Values estimated by a neural network for materials that may not exist (not first-principles results):

Calculations on CeHF₂ [P6₃/mmc] with ML-r2SCAN+rVV10 yield a predicted electronic band gap of 0.8 eV.
With ML-r²SCAN, we obtain for Ni2YGe [Pnma] a predicted electronic band gap of 0.0 eV.